InAs/Al0.375Ga0.625As heterojunction, pseudomorphic on GaAs(001) | ML-HSE06 + SOC (remark: this method failed a lab check) | valence band discontinuity ΔEv (positive if higher in the first layer): 0.55 eV
CaAl2Se4 (No. 125), Se_i | ML-DFT-HSE06 (remark: further charges may be stable) | (0/-) charge transition level above the VBM: 2.51 eV
In0.25Ga0.75As/AlP0.875Sb0.125 heterojunction, pseudomorphic on AlP0.6875Sb0.3125(001) | ML-HSE06 + SOC (remark: this method failed a lab check) | valence band discontinuity ΔEv (positive if higher in the first layer): 0.59 eV
Pm2Pt4GaAl (No. 156) | ML-DFT-r2SCAN | bulk elastic modulus: 125 GPa
Te0.85Se0.11Ge0.04 glass | ML-r²SCAN+rVV10 (remark: a learned potential made the glass) | ΔE_form: 0.11 eV atom⁻¹
Ti3Zn (No. 59), (010) face | ML-DFT-PBEsol | surface formation energy: 2.07 J m-2
1L ZrSe2 contacted by RhTe2 | ML-r²SCAN+rVV10 | unrelaxed interfacial cleavage energy: 0.30 J m-2
ordered Ba0.5Sr0.5Zn2 (No. 44) | ML-DFT-r2SCAN | shear modulus G: 12.7 GPa
amorphous Ti54Ta38Lu8 oxide | ML-r²SCAN+rVV10 (remark: a learned potential made the glass) | mass density: 6.05 g cm⁻³
Sr2Hf7O16 (No. 148), (11-20) face, from the bulk band edges | ML-DFT-HSE06 | ionization potential (IP): 6.30 eV
crystalline CuV in contact with a-HfO2, with 2 interfacial O atoms per nm² | ML-DFT-r2SCAN (remark: a learned potential made the glass) | work of separation with slabs frozen at the interface geometry: 3.15 J m-2
Rb3CdO2(NO3) (No. 15), (201) face | ML-DFT-r2SCAN | surface formation energy: 0.24 J m-2
Zr2Ge6Mo3WO24 (No. 109) | ML-r²SCAN+U | shear modulus G: 120 GPa
Sr6Zn6Ge6Sb3P13 (No. 5), P_Ge | ML-DD-RSH-CAM (remark: further charges may be stable) | (+/0) charge transition level above the VBM: 1.02 eV
rhombohedral Al2O3 (0001) covered by cubic BaSe (100) | ML-r²SCAN+rVV10 (remark: this method failed a lab check) | ideal work of separation: 1.20 J m-2
LaMn4Sb12 (No. 204) | ML-DFT-r2SCAN | shear modulus G: 31.8 GPa